Machine-learning estimates for real and hypothetical materials (not simulated directly)

According to ML-r²SCAN+rVV10, tetragonal PdYSb [I4/mmm] has a ρ × λ (worst axis) of 133 ×10⁻¹⁶ Ω m².
According to ML-r²SCAN+rVV10, NiAl(110) bonded to La-terminated La2SiO5(010) (X1 oxyorthosilicate type) (remark: this method failed a lab check) has a work of adhesion (limited to the metal's work of cohesion) of 0.97 J/m2.
According to ML-r²SCAN + spin-orbit coupling, monoclinic CaCdGe2O6 [C2/c] has a valence-band spin-splitting energy of 0.00 meV.
At the ML-r2SCAN level, cubic In7Ga24ZrN32 [P-43m] shows a cohesive energy of 4.30 eV/atom.
At the ML-r2SCAN level, rhombohedral CaSnO3 [R-3c] shows a m_e*[001] of 0.37 m0.
At the ML-r²SCAN+rVV10 level, a-Zr14Si12.5Ba10.3O63.2 (remark: a learned potential made the glass) shows a bond length (mean) of 2.269 Å.
At the ML-HSEsol, of the electrons alone, at long wavelengths level, monoclinic Ca5Zn2GeBr16 [Cm] shows a refractive index of 1.80.
At the ML-r²SCAN+rVV10 level, orthorhombic K2Mg2SbAs [Pnma] (at 300 K) shows a τ_median of heat-conducting phonons of 9.4 ps.